Output of a DFT surrogate for materials that may not exist (not calculations):

When SiSnHg$_2$Se$_6$ (P1, triclinic) is calculated with ML-r2SCAN+D4, the rigidity modulus is 14 GPa.

We ran ML-DFT-r2SCAN on O$_2$Sb (Cmc2$_1$, orthorhombic) and found that its rigidity modulus is 55 GPa.